Machine-learning estimates, not calculations

rhombohedral LiTaO3 (R3c, #161), W interstitial migration, q=+1 by estimated DFT-r2SCAN => migration barrier 1.96 eV
diamond-cubic C (Fd-3m, #227), Ti interstitial migration, q=+2 by ML-DFT-r2SCAN => migration barrier 2.11 eV
Al2O3 (C2/m), Mn migration by the interstitial mechanism, θ-phase, charge +1 by surrogate DFT-r2SCAN => migration barrier 0.36 eV
wurtzite GaN (P63mc, #186), vacancy-mediated W diffusion on the Ga sublattice, q=-2 by ML-DFT-r2SCAN => migration barrier 2.74 eV
tetragonal SrTiO3 (I4/mcm, #140), vacancy-mediated P diffusion on the O sublattice, q=+1 by estimated DFT-r2SCAN => migration barrier 1.32 eV
wurtzite BeO (P63mc, #186), Pd interstitial migration, q=0 by ML-DFT-r2SCAN => migration barrier 0.63 eV
zircon-type ZrSiO4 (I41/amd, #141), Fe interstitial migration, q=+2 by estimated DFT-HSE06 => migration barrier 0.62 eV
4H-SiC (P63mc, #186), Ca interstitial migration, q=+2 by estimated DFT-r2SCAN => migration barrier 2.22 eV
zinc-blende ZnSe (F-43m, #216), vacancy-mediated C diffusion on the Se sublattice, q=0 by surrogate DFT-HSE06 => migration barrier 2.08 eV
zinc-blende BAs (F-43m, #216), vacancy-mediated Ta diffusion on the B sublattice, q=-3 by ML-predicted DFT-HSE06 => migration barrier 3.81 eV
zinc-blende GaAs (F-43m, #216), C interstitial migration, q=-2 by estimated DFT-r2SCAN => migration barrier 1.04 eV
CaF2 (Fm-3m), Mo migration by the interstitial mechanism, fluorite-type, charge +2 by estimated DFT-HSE06 => migration barrier 1.79 eV
wurtzite AlN (P63mc, #186), Sb interstitial migration, q=0 by ML-DFT-HSE06 => migration barrier 1.34 eV
fcc Rh (Fm-3m, #225), vacancy-mediated Zr diffusion on the Rh sublattice by surrogate DFT-r2SCAN => migration barrier 1.9 eV
MoS2 (P63/mmc), Be migration by the interstitial mechanism, bulk 2H, charge 0 by ML-estimated DFT-r2SCAN => migration barrier 0.96 eV
ZnS (F-43m), Be migration by the vacancy mechanism, zinc-blende, on Zn's site, paired with a vacancy of Zn, charge -2 by estimated DFT-r2SCAN => migration barrier 1.53 eV
rock-salt MgO (Fm-3m, #225), vacancy-mediated C diffusion on the O sublattice, q=+2 by ML-estimated DFT-r2SCAN => migration barrier 3.04 eV
zircon-type HfSiO4 (I41/amd, #141), W interstitial migration, q=+4 by estimated DFT-r2SCAN => migration barrier 1.3 eV
rutile GeO2 (P42/mnm, #136), Mn interstitial migration, q=0 by ML-estimated DFT-HSE06 => migration barrier 0.38 eV
monoclinic ZrO2 (P21/c, #14), Pt interstitial migration, q=+1 by surrogate DFT-r2SCAN => migration barrier 2.88 eV
ZnTe (F-43m), Nb migration by the vacancy mechanism, zinc-blende, on Zn's site, paired with a vacancy of Zn, charge -2 by ML-predicted DFT-r2SCAN => migration barrier 1.61 eV
TiO2 (I41/amd), Si migration by the interstitial mechanism, anatase, charge +2 by ML-predicted DFT-r2SCAN => migration barrier 1.35 eV
diamond-cubic Ge (Fd-3m, #227), vacancy-mediated Ni diffusion on the Ge sublattice, q=0 by estimated DFT-r2SCAN => migration barrier 0.99 eV
cuprite Cu2O (Pn-3m, #224), Au interstitial migration, q=+1 by ML-predicted DFT-r2SCAN => migration barrier 0.47 eV
monoclinic HfO2 (P21/c, #14), Se interstitial migration, q=0 by surrogate DFT-r2SCAN => migration barrier 1.94 eV
ordered ferroelectric Hf0.5Zr0.5O2 (Pc, #7), Cu interstitial migration, q=+2 by surrogate DFT-r2SCAN => migration barrier 1.71 eV
orthorhombic YF3 (Pnma, #62), B interstitial migration, q=+3 by ML-predicted DFT-r2SCAN => migration barrier 1.23 eV
YOF (R-3m), Ta migration by the interstitial mechanism, rhombohedral, charge 0 by ML-predicted DFT-HSE06 => migration barrier 1.66 eV
WSe2 (P63/mmc), Ge migration by the interstitial mechanism, bulk 2H, charge 0 by ML-predicted DFT-r2SCAN => migration barrier 1.05 eV
fluorite-type NiSi2 (Fm-3m, #225), vacancy-mediated As diffusion on the Ni sublattice by ML-estimated DFT-r2SCAN => migration barrier 3.09 eV
α-quartz SiO2 (P3221, #154), B interstitial migration, q=+1 by surrogate DFT-HSE06 => migration barrier 1.6 eV
In2O3 (Ia-3), Cl migration by the interstitial mechanism, bixbyite, charge +3 by ML-predicted DFT-r2SCAN => migration barrier 1.55 eV